Properties predicted by machine learning for possibly hypothetical materials

Within ML-r2SCAN, tetragonal Ta3Ru2 intermetallic in No. 129 is found to have a K0 of 252 GPa. A neutral O vacancy in GaAsO4 in P3121 (O-rich) was studied in ML-r2SCAN, where its formation energy E_f equals 2.92 eV. amorphous Ge25Si7As8O52Se8 was studied in ML-r2SCAN+D3 (remark: a learned potential made the glass), where its per-atom formation energy equals -1.54 eV per atom. Within ML-r2SCAN, orthorhombic Au5Pd intermetallic in No. 65 is found to have an estimated Eg of 0.00 eV.